| Formula | Space group | Functional | Absolute DOS spin polarization at E<sub>F</sub> [%] |
|---|---|---|---|
| Bi<sub>7</sub>CrFe<sub>8</sub>Sb<sub>8</sub> | F-43m | ML-r2SCAN | 22 |
| Zr8Nb19Fe14Ge17 | Fm-3m | ML-r2SCAN | 1 |